{"compound": "Cd6O8Sb", "space_group": "Fm-3m", "method": "ML-HSE06", "predicted Eg [eV]": 0.0}
{"compound": "P4Se11TeTi2", "space_group": "P1", "method": "ML-r2SCAN and r2SCAN+rVV10", "ion-clamped dielectric constant": 9}
{"compound": "Ni2Si on top of GaN(10-10)", "method": "ML-r2SCAN", "interfacial energy [J/m²]": 1.8}
{"compound": "Y2MgBi2", "space_group": "P4/mbm", "system": "(110) surface", "method": "ML-r2SCAN", "surface energy γ [J/m²]": 0.8}
{"compound": "MoSi2N4 monolayer in contact with TiN(110)", "method": "ML-r2SCAN+rVV10", "work per unit area to rigidly separate the interface [J/m²]": 0.8}
{"compound": "P4/mmm Sr2Nb5O9(001) on Pnma SrTa2O6(101)", "method": "ML-r2SCAN+rVV10 with HSE06 band edges", "remark": "this method failed a lab check", "n-type barrier height [eV]": 0.5}
{"compound": "ZnS/In0.1875Ga0.8125As0.5P0.5 interface, coherently strained to (110)-oriented Ge", "method": "ML-HSE06 + spin-orbit coupling", "remark": "this method failed a lab check", "CBM of In0.1875Ga0.8125As0.5P0.5 relative to ZnS [eV]": 0.0}
{"compound": "amorphous Ga26Zr17Si7Se50", "method": "ML-r2SCAN+rVV10", "remark": "a learned potential made the glass", "formation energy per atom [eV atom⁻¹]": -0.7}